Estimated by a model fitted to DFT

[ML-predicted r2SCAN+rVV10] CsCl-type PrHg(111) on rhombohedral lanthanum aluminate (0001) (remark: this method failed a lab check: work of separation): separation work = 1.45 J/m^2
[ML-predicted r2SCAN+rVV10] B-terminated aluminium diboride-type magnesium diboride (10−14) with a lithium(110) overlayer (remark: this method has passed no lab check, and failed one on pairs that react): ideal work of separation (W_sep) = 1.96 J/m^2
[ML-predicted r2SCAN+rVV10] trigonal discandium carbide (10-10) on orthorhombic titanium digermanide (010): separation work = 2.63 J/m^2
[ML-predicted r2SCAN+rVV10] orthorhombic yttrium fluoride (010) on cubic zinc diselenide (100): separation work = 0.25 J/m^2
[ML-predicted r2SCAN+rVV10] Heusler Co2MnSn(100) on MAX-phase V2GaC(0001): separation work = 5.19 J/m^2
[ML-predicted r2SCAN+rVV10] tetragonal Ti5Si4(001) on cubic Pd3Sn(111): separation work = 3.16 J/m^2
[ML-predicted r2SCAN+rVV10] Pnma BaCl2(100) on C2/m Sc2Si2O7(010): separation work = 0.68 J/m^2
[ML-predicted r2SCAN+rVV10] tetragonal zirconium silicon sulfide (001) on pyroxene-type BiGaO3(100) (remark: this method failed a lab check: work of separation): separation work = 0.5 J/m^2
[ML-predicted r2SCAN+rVV10] R-3m Sb2Te3(0001) on Fm-3m SrCl2(111): separation work = 0.19 J/m^2
[ML-predicted r2SCAN+rVV10] tetragonal CoPt(001) on rutile iridium oxide (101): separation work = 3.69 J/m^2
[ML-predicted r2SCAN+rVV10] tetragonal Nb3B2(110) on silica(101) [P4_12_12] (remark: this method failed a lab check: work of separation): separation work = 2.89 J/m^2
[ML-predicted r2SCAN+rVV10] hexagonal gallium(II) sulfide (0001) on cubic carbon(110): separation work = 0.32 J/m^2